Compound & Functional & Remark & Electron tunneling barrier [eV] \\
\hline
amorphous Tm$_{0.8}$P$_{0.2}$O$_{1.7}$–GaN interface & ML-r2SCAN with hybrid band edges & a learned potential made the glass; this method failed a lab check; 4f levels left out & 2.31 \\
amorphous Hf$_{0.9}$Ho$_{0.1}$O$_{1.19}$N$_{0.51}$–4H-SiC interface & ML-r2SCAN with hybrid band edges & a learned potential made the glass; this method failed a lab check; 4f levels left out & 0.14 \\